# ML estimates for known or invented materials (not first-principles results)

When triclinic Co₂LiNi₅ (P1̄, triclinic) is calculated with ML-DFT-r2SCAN, the bulk modulus −V(∂P/∂V) is 171 GPa. When Sn3Te2P (P-62m) is calculated with ML-r²SCAN+rVV10, the bulk modulus −V(∂P/∂V) is 50 GPa. We ran ML-DFT-r2SCAN on rhombohedral BaLa₂Pd (R3m, rhombohedral) and found that its bulk modulus −V(∂P/∂V) is 19 GPa. We ran ML-DFT-r2SCAN on orthorhombic InSi₂Y₆ (Immm, orthorhombic) and found that its bulk modulus −V(∂P/∂V) is 62 GPa. When orthorhombic Ba₂Ga₁₀PSb₁₃Si (Pbcn, orthorhombic) is calculated with ML-r²SCAN+rVV10, the bulk modulus −V(∂P/∂V) is 49 GPa. We ran ML-DFT-r2SCAN on Ca2NdSbO6 (P21/c) and found that its bulk modulus −V(∂P/∂V) is 138 GPa. We ran ML-DFT-r2SCAN on hexagonal Hg₄SSn₄ (P6̄2m, hexagonal) and found that its bulk modulus −V(∂P/∂V) is 41 GPa. We ran ML-DFT-r2SCAN on orthorhombic LuPdSc (Pnma, orthorhombic) and found that its bulk modulus −V(∂P/∂V) is 82 GPa. When La2RhSnO6 (C2/m) is calculated with ML-DFT-r2SCAN, the bulk modulus −V(∂P/∂V) is 158 GPa. When cubic Au₄LaSc (F4̄3m, cubic) is calculated with ML-DFT-r2SCAN, the bulk modulus −V(∂P/∂V) is 113 GPa. When LiNi(TeO4)F (P3m1) is calculated with ML-r²SCAN+U, the bulk modulus −V(∂P/∂V) is 75 GPa. When monoclinic Cr₅Ge₂LaO₁₅Sr (Cm, monoclinic) is calculated with ML-r²SCAN+U, the bulk modulus −V(∂P/∂V) is 171 GPa. We ran ML-DFT-r2SCAN on tetragonal GdPd (P4/mmm, tetragonal) and found that its bulk modulus −V(∂P/∂V) is 90 GPa. When monoclinic BiPtSi (P2₁/c, monoclinic) is calculated with ML-DFT-r2SCAN, the bulk modulus −V(∂P/∂V) is 111 GPa. When trigonal Mo₂Pd₂Rh₄Y₃ (P3m1, trigonal) is calculated with ML-DFT-r2SCAN, the bulk modulus −V(∂P/∂V) is 156 GPa. We ran ML-DFT-r2SCAN on tetragonal Ge₄IrPt (I4₁/amd, tetragonal) and found that its bulk modulus −V(∂P/∂V) is 143 GPa.